Estimates for ideal, clean interfaces

When a tetragonal Zr2Si (001)/fcc Cu (111) junction is calculated with surrogate r²SCAN+rVV10, the ideal work of separation is 3.41 J/m^2.
When Sr (001) bonded to rock salt-type HfN (110) is calculated with surrogate r²SCAN+rVV10 (remark: this method has passed no lab check, and failed one on pairs that react), the ideal work of separation is 2.22 J/m^2.